# Machine-learning estimates for real and hypothetical materials (not first-principles results)

cubic Al₃Dy₅O₁₂ (Ia3̄d, No. 230), (110)-oriented surface, from the bulk band edges
functional: ML-r2SCAN meta-GGA
remark: 4f levels left out
ionization energy: 6.01 eV

Hg(SbF6)2 (P21)
functional: ML-r2SCAN+U+rVV10
predicted band gap Eg: 3.58 eV

LaMnTeS (P21/c), (110) surface
functional: an ML model of the study of adsorption in HSE06 (starting from r2SCAN+rVV10's structures)
oxygen adsorption energy calculated with the HSE06 hybrid functional: -0.52 eV

orthorhombic nickel aluminate (NiAl₂O₄) (Pnma, No. 62)
functional: ML-r2SCAN meta-GGA
static dielectric constant ε0: 11.9

P6₃/mmc Er(0001)/I4/mmm Ba₂ZrO₄(001)
functional: ML-r2SCAN+rVV10
remark: this method failed a lab check
work per unit area to separate the interface into two free surfaces: 1.26 J m⁻²

TiN(001) on BN(0001) (layered boron nitride structure)
functional: ML-r2SCAN+rVV10
remark: this method failed a lab check
reversible work per unit area to separate the interface into two free surfaces: 0.42 J m⁻²

Pnma Ni₂Si(101)/F4̄3m ZnS(110), fit 2
functional: ML-r2SCAN+rVV10 with HSE06 band edges
remark: this method failed a lab check
electron Schottky barrier: 1.41 eV

In₀.₅Al₀.₁₂₅Ga₀.₃₇₅As₀.₆₈₇₅P₀.₃₁₂₅/ZnS interface, coherently strained to (001)-oriented GaSb
functional: ML-HSE06 + spin-orbit coupling
remark: this method failed a lab check
electron barrier from the first layer into the second layer: 0.30 eV